ML-r2SCAN+rVV10 predicts that the orthorhombic Co2InTe(2 1 1) surface (Pbcm, no. 57) has a γ_surf of 0.9 J/m^2. ML-r2SCAN gives an isolated Mn solute atom in A15 wolfram a solution energy E_sol (elemental solute reference) of 0.5 eV. ML-r2SCAN+rVV10 with HSE06 band edges predicts that the Ni_Y defect in orthorhombic BaYCuSe3 (Cmcm, no. 63) (remark: further charges may be stable) has a charge-state transition level (0/-) referenced to the VBM of 0.4 eV. ML-r2SCAN+rVV10 gives trigonal RbCaScTl4InCl11 (P-31c, no. 163) a CBM effective mass of 2.8 m0.